Calculated results with some random noise added

The V_Hf defect directly beside the Ti-on-Hf substitution in monoclinic HfO2 was studied in approximate HSE06 (remark: the host may rearrange around Ti_Hf–v_Hf(0); Ti_Hf–v_Hf can rearrange into a lower defect; the host may rearrange around v_Hf(0)), where its neutral-state association energy equals -0.03 eV.
Within approximate HSE06, a vacant O site beside a C atom occupying a N site in Si2N2O (Cmc21) is found to have a charge-conserving binding energy for C_N(0) + v_O(+1) → C_N–v_O(+1) of 1.42 eV.
One Zr atom in place of a host Al atom paired with the N-on-O substitution at nearest-neighbour distance in α-Al2O3 was studied in approximate HSE06 (remark: N_O–Zr_Al(+4) may not be converged; the host may rearrange around N_O–Zr_Al(+4)), where its energy released by the reaction N_O(+3) + Zr_Al(+1) → N_O–Zr_Al(+4) equals -0.07 eV.
Scandium replacing an aluminum atom beside lithium replacing an aluminum atom in w-AlN was studied in approximate HSE06, where its transition level above valence band (-1/-2) equals 1.6 eV.
Within approximate HSE06, the nearest-neighbour pair of Sr at a site normally held by Zr and the Sr-on-Zr substitution in monoclinic ZrO2 is found to have a charge-conserving binding energy for Sr_Zr(-2) + Sr_Zr(-2) → Sr_Zr–Sr_Zr(-4) of -0.41 eV.
The 1NN complex of the N-on-O substitution with Ga substituting for Ge in rutile GeO2 (P42/mnm) was studied in approximate HSE06, where its binding energy of the complex formed via Ga_Ge(-1) + N_O(-1) → Ga_Ge–N_O(-2) equals -0.73 eV.
Within approximate HSE06, substitutional Al on the Si site and F substituting for O on neighbouring sites in HfSiO4 (I41/amd) is found to have a E_B (neutral) of 6.78 eV.
Within approximate HSE06, K on Sn's site next to K on Sn's site in litharge-type SnO is found to have a pair binding energy (K_Sn(-1) + K_Sn(-1) → K_Sn–K_Sn(-2)) of 0 eV.
Within approximate HSE06, a vacancy on the Cd sublattice next to P on the Te sublattice in zinc-blende CdTe (F-43m) (remark: the host may rearrange around P_Te–v_Cd(-1); P_Te–v_Cd can rearrange into a lower defect) is found to have a CBM-referenced depth of ε(-1/-2) of 0.79 eV.
Ti interstitial, q = +2 in ZnSe (zinc-blende, unpaired electrons: 2) was studied in approximate r2SCAN (remark: The search reached its limit of time before it had tried every likely hop, so a lower path is likelier than usual), where its hopping barrier for long-range diffusion (in all three dimensions) equals 1.13 eV.
The F_O-V_O pair in β-Ga2O3 was studied in approximate HSE06, where its defect-pair binding energy for F_O(+1) + v_O(+2) → F_O–v_O(+3) equals -0.78 eV.
Within approximate HSE06, a vacant C site adjacent to P occupying one Si site in 3C-SiC (F-43m) is found to have a ε(+1/0) measured down from the conduction band edge of 0.52 eV.